Values estimated by a neural network for known or invented materials

ML-r2SCAN predicts that the Ge–Co exchange defect in PrCoGe₂ (space group No. 63) (charge: 0) has an energy cost of swapping two nearby atoms of 1.3 eV.
ML-PBEsol gives Mg8Sr3SbN2 (space group P-3m1) a shear modulus μ of 22 GPa.
ML-r2SCAN+rVV10 predicts that ML PdS₂/ZrSiTe has a work of adhesion W_adh for rigid separation of 0.3 J m⁻².
ML-r2SCAN+rVV10 predicts that Pnma LaInO₃(110) with an Im3̄m Na(111) overlayer (remark: this method failed a lab check) has a work of separation of 1.3 J m⁻².
ML-BEEF-vdW, on RPBE's structures gives the (20-1) surface of Ca3Cu2Au4 (space group C2/m) an O adsorption energy (BEEF-vdW) of -0.7 eV.
ML-r2SCAN gives Co₄Zn₅Sn(100) (space group No. 123) a WF of 4.2 eV.
ML-r2SCAN with HSE06 band edges gives Ni5Ga3 on AlN(000-1) (remark: this method failed a lab check) a ΦBn of 3.0 eV.
ML-r2SCAN, quasi-harmonic to first order predicts that Tb₇V₇SiO₃₀ (space group No. 107) has a mean linear thermal expansion coefficient at 300 K from r2SCAN of 4 ppm/K.
ML-HSE06+SOC gives InAs0.8125Sb0.1875/In0.75Al0.125Ga0.125As0.8125Sb0.1875 on InAs(001) (remark: this method failed a lab check) a conduction band offset of In₀.₇₅Al₀.₁₂₅Ga₀.₁₂₅As₀.₈₁₂₅Sb₀.₁₈₇₅ with respect to InAs₀.₈₁₂₅Sb₀.₁₈₇₅ of 0.2 eV.
ML-r2SCAN+rVV10 with HSE06 band edges predicts that Pd on Cd's site in MgHgCd2Se4 (space group I-42m) (remark: further charges may be stable) has a (+/0) thermodynamic transition level above the valence band edge of 0.4 eV.
an ML model of a dielectric-dependent hybrid+SOC predicts that the junction between β-Al₀.₅In₀.₂₅Ga₁.₂₅O₃ and β-AlₓIn₁₋ₓGaO₃ (x = 0.75), pseudomorphic on β-In₀.₂₅Ga₁.₇₅O₃(010) (remark: this method failed a lab check) has a conduction band offset of β-Al₀.₇₅In₀.₂₅GaO₃ with respect to β-Al₀.₅In₀.₂₅Ga₁.₂₅O₃ of 0.3 eV.
ML-HSE06+SOC gives the junction between AlAs₁₋ₓSbₓ (x = 0.4375) and InₓGa₁₋ₓP (x = 0.9375), pseudomorphic on InP(110) (remark: this method failed a lab check) a conduction band offset of In₀.₉₃₇₅Ga₀.₀₆₂₅P with respect to AlAs₀.₅₆₂₅Sb₀.₄₃₇₅ of -0.6 eV.